Al6Ga4Mg3Sr4Li3N15 in No. 1, lithium vacancy defect (VLi) by ML-DFT-HSE06 (remark: further charges may be stable) → ε(0/+1) − E_v 0.21 eV
HfZn4N4 in No. 62, antisite nitrogen on the hafnium sublattice (NHf) by ML-r2SCAN with HSE06 band edges (remark: further charges may be stable) → ε(0/+1) − E_v 1.25 eV
ordered Cd0.5Zn0.5Te in No. 156, substitutional gadolinium impurity at the cadmium site (GdCd) by ML-DFT-HSE06 (remark: further charges may be stable; 4f levels left out) → ε(0/+1) − E_v 1.70 eV
VBaO3Br in No. 62, barium interstitial (Ba_i) by ML-DFT-HSE06 (remark: further charges may be stable) → ε(0/+1) − E_v 2.93 eV
ordered BeGe0.5Si0.5P2 in No. 82, germanium vacancy defect (VGe) by ML-DFT-HSE06 (remark: further charges may be stable) → ε(0/+1) − E_v 0.75 eV
Y2SrGe3O10 in No. 2, oxygen interstitial (O_i) by ML-r2SCAN with HSE06 band edges (remark: further charges may be stable) → ε(0/+1) − E_v 1.35 eV
Cs2PtCl6 in Fm-3m, Nd on Pt's site by ML-DFT-HSE06 (remark: further charges may be stable; 4f levels left out) → ε(0/+1) − E_v 0.49 eV
Ca4SbAsO in No. 107, oxygen vacancy defect (VO) by ML-r2SCAN+rVV10 with HSE06 band edges (remark: further charges may be stable) → ε(0/+1) − E_v 1.25 eV
enargite-type copper thiophosphate, substitutional cadmium impurity at the copper site (CdCu) by ML-r2SCAN with HSE06 band edges (remark: further charges may be stable) → ε(0/+1) − E_v 1.88 eV
strontium metasilicate in No. 14, substitutional nitrogen impurity at the oxygen site (NO) by ML-DFT-HSE06 (remark: further charges may be stable) → ε(0/+1) − E_v 1.07 eV
Pt31GeS32 in No. 38, antisite platinum on the sulfur sublattice (PtS) by ML-r2SCAN with HSE06 band edges (remark: further charges may be stable) → ε(0/+1) − E_v 0.37 eV
LaSrON in No. 57, substitutional fluorine impurity at the oxygen site (FO) by ML-r2SCAN with HSE06 band edges (remark: further charges may be stable) → ε(0/+1) − E_v 2.06 eV
Ga2InAsSe2 in No. 119, substitutional silicon impurity at the gallium site (SiGa) by ML-DFT-HSE06 (remark: further charges may be stable) → ε(0/+1) − E_v 0.94 eV
PtZrMg2 in No. 216, substitutional vanadium impurity at the platinum site by ML-DD-RSH-CAM (remark: further charges may be stable) → ε(0/+1) − E_v 0.08 eV
ordered CuIn0.5Al0.5Te2 in No. 121, substitutional manganese impurity at the indium site (MnIn) by ML-DD-RSH-CAM (remark: further charges may be stable) → ε(0/+1) − E_v 0.01 eV
RbH in Fm-3m, Sr on Rb's site by ML-r2SCAN+rVV10 with HSE06 band edges (remark: further charges may be stable) → ε(0/+1) − E_v 3.83 eV
ordered Mg0.125Zn0.875O in No. 156, hydrogen in an interstitial position (H_i) by ML-DD-RSH-CAM (remark: further charges may be stable) → ε(0/+1) − E_v 4.20 eV
potassium periodate in No. 88, substitutional nitrogen impurity at the oxygen site (NO) by ML-DFT-HSE06 (remark: further charges may be stable) → ε(0/+1) − E_v 2.47 eV
MgZrSnO4 in R-3c, interstitial Mg by ML-r2SCAN with HSE06 band edges (remark: further charges may be stable) → ε(0/+1) − E_v 2.37 eV
hafnium orthosilicate in No. 141, substitutional boron impurity at the silicon site (BSi) by ML-DFT-HSE06 (remark: further charges may be stable) → ε(0/+1) − E_v 0.50 eV
OsTe2 in Pnnm, F on Te's site by ML-r2SCAN with HSE06 band edges (remark: further charges may be stable) → ε(0/+1) − E_v 0.25 eV
MgO in P63mc, Pd on O's site by ML-DD-RSH-CAM (remark: further charges may be stable) → ε(0/+1) − E_v 4.13 eV
Ga4HgAs4Te in No. 160, antisite tellurium on the arsenic sublattice (TeAs) by ML-r2SCAN+rVV10 with HSE06 band edges (remark: further charges may be stable) → ε(0/+1) − E_v 0.70 eV
ordered Mg0.25Zn0.75Te in No. 215, antisite zinc on the tellurium sublattice (ZnTe) by ML-DFT-HSE06 (remark: further charges may be stable) → ε(0/+1) − E_v 1.10 eV